# Estimates from a network trained on simulations for real and hypothetical materials (not simulated directly)

We ran ML-r2SCAN meta-GGA on the (010) facet of C₄FeLu₂ (Ibam) and found that its surface formation energy is 1.27 J/m2.
We ran ML-HSE06 hybrid DFT on HfMnS₃ (R3̄) and found that its electronic part of the relative permittivity (ε_el) is 7.45.
When the Ru₃Pt–amorphous HfO₂ interface, with 4.5 O/nm² at the interface is calculated with ML-r2SCAN meta-GGA (remark: a learned potential made the glass; this method failed a lab check), the gate electrode EWF is 5.26 eV.
We ran ML-r2SCAN with HSE06 band edges on Hᵢ in BeCN₂ (I4̄m2) (remark: further charges may be stable) and found that its acceptor ionization energy (0/-) is 2.40 eV.
We ran ML-r2SCAN meta-GGA on In₅SnSr₆ (Cmmm) and found that its rigidity modulus is 18.7 GPa.
We ran ML-DD-RSH-CAM on Cl on O's site in TeO3 (R-3c) (remark: further charges may be stable) and found that its (+/0) CTL above the VBM is 3.94 eV.
When RhTe₅ (P3̄m1) is calculated with ML-r2SCAN+D4, the estimated electronic band gap is 0.00 eV.
When CaLaSi₂ (Cmcm) is calculated with ML-DFT (PBEsol), the bulk modulus B_0 is 63 GPa.
We ran ML-r2SCAN meta-GGA on Ba2AlIn4CuGe3Au7 (P-62m) and found that its estimated electronic band gap is 0.00 eV.
When amorphous Ga₀.₀₂Ge₀.₀₆Te₀.₉₂ is calculated with ML-r2SCAN+rVV10 (remark: a learned potential made the glass), the Young modulus is 19.2 GPa.
When KLaZrO4 (P-421m) (at 300 K) is calculated with ML-r2SCAN meta-GGA, the κ_lat without phonon-isotope scattering is 3.03 W/(m K).
When the (010) surface of Au2CdGeTeSe3 (Cm) is calculated with ML-r2SCAN+rVV10, the surface formation energy is 0.42 J/m2.
When NaYZnWO6 (P21) is calculated with ML-r2SCAN meta-GGA, the total (electronic + ionic) dielectric constant is 20.2.
When the Ti(112̄0)/1L WSe₂ junction is calculated with ML-r2SCAN+rVV10 with HSE06 band edges (remark: this method failed a lab check), the Schottky barrier to the conduction band is 0.69 eV.
When perovskite lanthanum rhodate is calculated with ML-r2SCAN+U (remark: without LO-TO splitting), the highest optical phonon frequency at Γ is 605 1/cm.
When cobalt(III) phosphate (Cmcm) is calculated with ML-GW (G0W0 from r2SCAN), the estimated electronic band gap is 1.97 eV.